Estimated by a model fitted to DFT

Calculations on the Fm-3m LaSb (100)/Pm-3m YbHg (100) interface with ML-predicted r²SCAN+rVV10 yield an interfacial work of separation of 1.5 J/m2.

Calculations on the Im-3m Ta (110)/P63/mmc GaS (0001) interface with ML-predicted r²SCAN+rVV10 (remark: this method failed a lab check: work of separation) yield an interfacial work of separation of 2.04 J/m2.

Calculations on Co(0001) on MoB(110) (α-MoB structure) with ML-predicted r²SCAN+rVV10 (remark: this method has passed no lab check, and failed one on pairs that react) yield an interfacial work of separation of 4.13 J/m2.

With ML-predicted r²SCAN+rVV10, we obtain for Al3Sc (111) in contact with sinoite-type Si2N2O (110) (remark: this method failed its lab check) an interfacial work of separation of 1.88 J/m2.

With ML-predicted r²SCAN+rVV10, we obtain for the P4/nmm TaMoN (001)/P-3m1 SrMg2N2 (0001) interface (remark: this method failed a lab check: work of separation) an interfacial work of separation of 1.56 J/m2.

Calculations on Fm-3m Pd(100) on I4/mmm Sr2TiO4(001) with ML-predicted r²SCAN+rVV10 (remark: this method failed a lab check: work of separation) yield an interfacial work of separation of 1.27 J/m2.

With ML-predicted r²SCAN+rVV10, we obtain for the Cmcm ZrSi2 (001)/Pm-3m NdCd (110) interface an interfacial work of separation of 2.21 J/m2.

Calculations on Zr (0001) in contact with scheelite-type SrMoO4 (001) with ML-predicted r²SCAN+rVV10 (remark: this method failed a lab check: a work of adhesion's change between two substrates) yield an interfacial work of separation of 2.2 J/m2.

With ML-predicted r²SCAN+rVV10, we obtain for the Fm-3m LiF (100)/C2/m Ca3V2O8 (100) interface an interfacial work of separation of 0.54 J/m2.

With ML-predicted r²SCAN+rVV10, we obtain for Cmcm SrSn(010) on C2/m TaAs2(10-1) an interfacial work of separation of 1.13 J/m2.

Calculations on the I41md NbP (001)/Fm-3m PtIn2 (110) interface with ML-predicted r²SCAN+rVV10 yield an interfacial work of separation of 3.2 J/m2.

Calculations on the P63/m AcCl3 (10-10)/I4/mmm Bi2O2Te (101) interface with ML-predicted r²SCAN+rVV10 yield an interfacial work of separation of 0.22 J/m2.

Calculations on the Fm-3m ZrN (100)/Cmc21 Cs2Se3 (010) interface with ML-predicted r²SCAN+rVV10 (remark: this method failed a lab check: work of separation) yield an interfacial work of separation of 0.87 J/m2.

Calculations on the F-43m CuBr (110)/Cmce P (010) interface with ML-predicted r²SCAN+rVV10 yield an interfacial work of separation of 0.49 J/m2.

With ML-predicted r²SCAN+rVV10, we obtain for P63/mmc InGaO3(10-10) on Pnnm RuSb2(010) an interfacial work of separation of 0.81 J/m2.

With ML-predicted r²SCAN+rVV10, we obtain for the Pnma TiB (210)/F-43m BP (100) interface (remark: this method failed a lab check: work of separation) an interfacial work of separation of 4.14 J/m2.